Surrogate-model predictions for materials that may not exist.

At the ML-r2SCAN level, hexagonal monosodium phosphoramidate (No. 173) shows an optical dielectric constant of 2.44.
According to ML-r2SCANh, rhombohedral SnZrO<sub>3</sub> (No. 148) has an optical dielectric constant of 4.35.